compound, symmetry, case, theory, remark, charge-state transition level (0/-1) referenced to the VBM [eV]
actinium oxide (Ac2O3), P-3m1, Hf at the Ac position, ML-HSE06, further charges may be stable, 4.83
stannite copper cadmium germanium sulfide, -, Cd monovacancy, ML-r²SCAN with HSE06 band edges, further charges may be stable, 0.05
Cd2ZnS3, Cc, Cd-on-S antisite, ML-r²SCAN+rVV10 with HSE06 band edges, further charges may be stable, 2.55
InGa3O6, P-1, Mg on Ga's site, ML-r²SCAN with HSE06 band edges, further charges may be stable, 1.21